Estimates for ideal, clean interfaces

{"compound": "CoGa3(100) on a Ta3B2(100) substrate", "method": "ML-estimated r²SCAN+rVV10", "interface separation energy [J m⁻²]": 4.74}
{"compound": "LaNbO4(010) on a SiC(110) [F-43m] substrate", "method": "ML-estimated r²SCAN+rVV10", "interface separation energy [J m⁻²]": 1.57}
{"compound": "Pm-3m MgPd(111) on P6/mmm NdGa2(0001)", "method": "ML-estimated r²SCAN+rVV10", "interface separation energy [J m⁻²]": 3.26}
{"compound": "GaAs(111)B on a KYS2(0001) substrate", "method": "ML-estimated r²SCAN+rVV10", "interface separation energy [J m⁻²]": 0.68}
{"compound": "Na(110) on NiSi(210) (MnP structure)", "method": "ML-estimated r²SCAN+rVV10", "remark": "this method has passed no lab check, and failed one on pairs that react", "work of interfacial separation per unit area [J m⁻²]": 1.69}
{"compound": "Fm-3m Co(111) on Cmcm TiSi2(010)", "method": "ML-estimated r²SCAN+rVV10", "interface separation energy [J m⁻²]": 4.57}
{"compound": "LaYO3(110) on a SrBiO3(011) substrate", "method": "ML-estimated r²SCAN+rVV10", "interface separation energy [J m⁻²]": 1.94}
{"compound": "TaN(11-20) [P-62m] on a ZrTe(10-10) substrate", "method": "ML-estimated r²SCAN+rVV10", "interface separation energy [J m⁻²]": 0.4}
{"compound": "film of Ta(110) on CaO(110) (rock salt type)", "method": "ML-estimated r²SCAN+rVV10", "remark": "this method failed a lab check: a work of adhesion's change between two substrates", "work of interfacial separation per unit area [J m⁻²]": 1.94}
{"compound": "Fm-3m Ir(111) on I4/mmm Mn3Ga(001)", "method": "ML-estimated r²SCAN+rVV10", "interface separation energy [J m⁻²]": 5.23}
{"compound": "TaC(100) on a NbP(101) substrate", "method": "ML-estimated r²SCAN+rVV10", "interface separation energy [J m⁻²]": 2.18}
{"compound": "Im-3m Fe(100) on Imma NiFe2O4(100) [spinel (110)]", "method": "ML-estimated r²SCAN+rVV10", "remark": "this method failed a lab check: work of separation", "interface separation energy [J m⁻²]": 1.77}